Output of a DFT surrogate for materials that may not exist

With ML-r2SCAN, we obtain for monoclinic K₄Ni₇Rh₃ (C2/m) a total solar absorptance of an opaque surface of 43 %.
With ML-r2SCAN, we obtain for trigonal Al₂Mg₂Sr₂Y (P3m1) a total solar absorptance of an opaque surface of 43 %.